Cu3GeS6 in Cmmm, (021) surface by an ML model of the study of adsorption in HSE06 (starting from r2SCAN's structures) => E_ads of CO (HSE06) -0.4 eV
VLiCs2Se4 in #70 by ML-r2SCAN => r2SCAN electronic dielectric constant 4.2
NaTa7Sn2C6 in P-6m2, (21-30) surface by ML-r2SCAN => surface energy 1.8 J/m²
tetragonal GeO2(110)/tetragonal YPO4(100) heterointerface by ML-r2SCAN+rVV10 with HSE06 band edges => valence band offset (GeO2 relative to YPO4) 0.7 eV